Ba3O9ReY2(10-10) in P-3m1 / ML-r2SCAN meta-GGA / surface energy σ: 1.18 J/m^2
As2B2Br4Cl6N2 in Cmce / ML-r²SCAN+rVV10 / mh*: 5.9 mₑ
Rb4ZnGe2O7 in P3m1 / ML-r2SCAN meta-GGA / enthalpy of formation: -1.84 eV/atom
CeMn7O16(2 -1 0) in P-1 / ML-r2SCAN meta-GGA / E_vac − E_VBM: 6.67 eV
Nb38O39Ru(0 0 1) in Pmmm / ML-r2SCAN meta-GGA / surface energy σ: 1.43 J/m^2
Cr in Im-3m, dilute Ga solute / ML-r2SCAN meta-GGA / solution energy E_sol (elemental solute reference): -0.15 eV
CaGa3Ir(2 1 0) in Pm-3m / ML-r2SCAN meta-GGA / surface energy σ: 1.20 J/m^2
STiN2 in C2 / ML-r2SCAN meta-GGA / electron-phonon resistivity at 300 K: 64 μΩ·cm